Estimates for ideal, clean interfaces

| compound | method | remark | work of separation per unit area [J/m^2] |
|---|---|---|---|
| Co₂FeAl(110) (Fm3̄m)/Ti₂GaN(0001) (P6₃/mmc) interface | ML-estimated r2SCAN+rVV10 | - | 5.1 |
| SrPd₅(101̄0) (P6/mmm)/Ti₅Al₂C₃(0001) (R3̄m) interface | ML-estimated r2SCAN+rVV10 | - | 5.05 |
| Pnma PtGe(001) on P-4m2 Si3Ge(112) [diamond structure (110)] | ML-estimated r2SCAN+rVV10 | this method failed a lab check: work of separation | 2.76 |
| Cu(111) (Fm3̄m)/RuAl₂(111) (Fddd) interface | ML-estimated r2SCAN+rVV10 | this method failed a lab check: work of separation | 2.99 |